ML-DFT (r2SCAN) predicts that Hf4Co2Y3 (No. 10) has a universal anisotropy index of 0.3. ML-hybrid DFT (HSE06) gives Mn13Al4As2Si2O28 (C2/m) an estimated band gap with spin-orbit coupling of 2.7 eV. ML-DFT (r2SCAN) predicts that CuHfPtS4 (No. 74) has a wavelength (dip in reflectance) of 483 nm. ML-r²SCAN+rVV10 predicts that RbAgAsS3 (No. 11) has a distance to the next valence band of 0.12 eV. ML-DFT (r2SCAN) gives La2Pd3CuSb4 (No. 115) a density of 8.4 g/cm³. ML-r²SCAN+U gives KCrF4 (No. 65) a hole mass (along c) of 8 m_e. ML-DFT (r2SCAN) predicts that La5SiCe5 (No. 8) has a Young's modulus of 48 GPa. ML-DFT (r2SCAN) predicts that La2AgZn4Au3 (No. 115) has a least unscreened plasma energy over polarisations of 3.5 eV. ML-DFT (r2SCAN) gives NaAu4Ga2 (No. 14) a daylight through a 10 nm film of 23 %. ML-r²SCAN + spin-orbit coupling predicts that Sr4ZnO5 (No. 160) has a r2SCAN gap with the coupling of 2.6 eV. ML-r²SCAN+rVV10 gives Y3Al2GaSn3Bi3 (No. 14) a density of 7.4 g/cm³. ML-DFT (r2SCAN) predicts that Sr2SnZn7 (No. 115) has an interband ε2 (5 eV) of 4.6. ML-DFT (r2SCAN) gives Rh2HfZn (Pmmn) a width of hyperbolic range of 0.00 eV. ML-r²SCAN+rVV10 predicts that the perovskite Ti3AlN(100)/orthorhombic Zn2SnO4(100) [spinel (110)] interface has an interface dipole of -0.5 eV. ML-r²SCAN+rVV10 predicts that La12SiTe6AsS4 (No. 166) has a Young's modulus of 92 GPa. ML-hybrid DFT (HSE06) gives K3Cu2O5 (No. 31) an estimated least direct gap with spin-orbit coupling of 2.2 eV.